These calculated values have been blurred a little, so none is exact

Compound  Symmetry  System  Functional  Remark  Result
wurtzite aluminum nitride  -  complex formed by zinc replacing aluminum and calcium replacing aluminum  approximate HSE06 hybrid DFT  -  (0/-) level relative to the valence band maximum 0.87 eV
4H-silicon carbide  -  complex formed by a carbon interstitial and a carbon interstitial  approximate HSE06 hybrid DFT  -  (2+/+) level's depth below the conduction band minimum 2.56 eV
rock-salt magnesium oxide  -  bromine interstitial migration, 1- charge state  approximate HSE06 hybrid DFT  -  3D migration energy barrier Em 1.6 eV
α-quartz germanium dioxide  -  V_{O}-mediated N_{O} diffusion, 1+ charge state  approximate HSE06 hybrid DFT  r2SCAN's barrier changed by -0.34 eV from the smaller supercell to the larger, so it may not be converged in the cell's size; In r2SCAN a form with the empty site further from the guest, or the host further rearranged, lies up to 1.4 eV below the lowest compact form; The r2SCAN search in 243 sites also met a path whose top is at only about 2.0 eV  3D migration energy barrier Em 3.47 eV
HfO2  Pca21  Ti migration by the interstitial mechanism, polar orthorhombic, charge +4  approximate r2SCAN meta-GGA  -  migration energy (Em) parallel to [0 0 1] 2.29 eV
diamond-cubic Ge  Fd-3m  S on Ge's site next to interstitial F  approximate HSE06 hybrid DFT  -  association energy for Fermi energy at the conduction band edge (isolated defects minus complex) 0.38 eV
zinc-blende gallium arsenide  -  complex formed by zinc replacing gallium and a gallium antisite on the arsenic site  approximate HSE06 hybrid DFT  -  association energy for Ga_{As}′ + Zn_{Ga}′ → (Ga_{As}–Zn_{Ga})′′ (isolated defects minus complex) 0.09 eV
bixbyite scandium oxide  -  nitrogen interstitial migration, 3+ charge state  approximate r2SCAN meta-GGA  -  3D migration energy barrier Em 0.58 eV
diamond cubic silicon  -  complex formed by substitutional carbon and substitutional aluminum  approximate HSE06 hybrid DFT  -  association energy for Al_{Si}′ + C_{Si}^{×} → (Al_{Si}–C_{Si})′ (isolated defects minus complex) 0.96 eV
wurtzite gallium nitride  -  complex formed by the fluorine interstitial and the fluorine interstitial  approximate HSE06 hybrid DFT  the host may rearrange around F_i–F_i(+1); F_i can rearrange into a lower defect  association energy for F_{i}^{×} + F_{i}^{•} → (F_{i}–F_{i})^{•} (isolated defects minus complex) 3.43 eV
β-Ga2O3  C2/m  S on O's site next to interstitial Ga  approximate HSE06 hybrid DFT  S_O–Ga_i(+7) may not be converged; S_O(+4) may not be converged; the host may rearrange around S_O(+4)  association energy for Fermi level at the host's own trapped hole's level (isolated defects minus complex) -2.78 eV
monoclinic ZrO2  P21/c  Si on Zr's site next to a vacancy of O  approximate HSE06 hybrid DFT  -  association energy for neutral defects (isolated defects minus complex) 0.37 eV
cubic diamond (carbon)  -  complex formed by substitutional tin and substitutional beryllium  approximate HSE06 hybrid DFT  -  association energy for Be_{C}^{•} + Sn_{C}^{×} → (Be_{C}–Sn_{C})^{•} (isolated defects minus complex) 6.1 eV
alpha-Al2O3  R-3c  F on O's site next to La on Al's site  approximate HSE06 hybrid DFT  -  (+/-) level relative to the valence band maximum 6.48 eV
bixbyite indium oxide  -  phosphorus interstitial migration, 5+ charge state  approximate HSE06 hybrid DFT  r2SCAN's barrier changed by -0.57 eV from the smaller supercell to the larger, so it may not be converged in the cell's size  3D migration energy barrier Em 2.03 eV
zinc-blende indium phosphide  -  V_{P}-mediated Se_{P} diffusion, 2+ charge state  approximate HSE06 hybrid DFT  The guest and the vacancy have formal charges of one sign, so they may repel, and be kept together only by the definition  3D migration energy barrier Em 2.31 eV